Estimates from a network trained on simulations for real and hypothetical materials (not first-principles results).

Formula; Space group; Method; Photovoltaic efficiency limit of a 0.5 μm film from direct optical transitions [%]
Li2CuCoO4; #15; ML-r²SCAN+U shifted to the HSE06 gap; 7.2
Sn12H6Se2S3; #2; ML-r²SCAN+rVV10 shifted to the HSE06 gap; 19.5
TlBrO4; #62; ML-r²SCAN shifted to the HSE06 gap; 0.0
C14H20N2In2; P-1; ML-r²SCAN+rVV10 shifted to the HSE06 gap; 0.1
K2AgInF6; #146; ML-r²SCAN shifted to the HSE06 gap; 0.1
CsSrBrCl2; P4/mbm; ML-r²SCAN+rVV10 shifted to the HSE06 gap; 0.0
Cs4PaAs3H4O14; #123; ML-r²SCAN shifted to the HSE06 gap; 0.0
NiZrSeO6; #163; ML-r²SCAN+U shifted to the HSE06 gap; 0.2
Fe3H10PtC9O2; #35; ML-r²SCAN+rVV10 shifted to the HSE06 gap; 4.1
YB3Se6; P1; ML-r²SCAN shifted to the HSE06 gap; 10.5
LaCu2VO6; #2; ML-r²SCAN shifted to the HSE06 gap; 1.4
Sr2Ca2CuAgO6; #187; ML-r²SCAN shifted to the HSE06 gap; 11.2